Machine-learning estimates, not calculations

[ML-predicted HSE06] zinc-blende GeSi (space group F-43m, no. 216), Ca_Ge-C_Ge associate, ordered alloy phase (remark: shallow levels aren't counted): transition level ε(1-/2-) measured from the VBM = 0.69 eV
[ML-estimated HSE06] 4H-CSi, Na_i-C_i associate (remark: shallow levels aren't counted): transition level ε(3+/2+) measured from the VBM = 0.32 eV